Estimates for ideal, clean interfaces

We ran ML-predicted r2SCAN+rVV10 on Nb2C(011) (Pnma)/Cr3C2(100) (Pnma) and found that its W_sep is 4.48 J m⁻².

When MgAu(111) (Pm-3m)/Pd13Te3(111) (Fd-3m) is calculated with ML-predicted r2SCAN+rVV10, the W_sep is 3.26 J m⁻².

When Fm-3m NbC(100) on Pm-3m TbMg(100) is calculated with ML-predicted r2SCAN+rVV10, the W_sep is 2.44 J m⁻².

We ran ML-predicted r2SCAN+rVV10 on WC(11-20) (P-6m2)/TiIr3(100) (Pm-3m) and found that its W_sep is 5.16 J m⁻².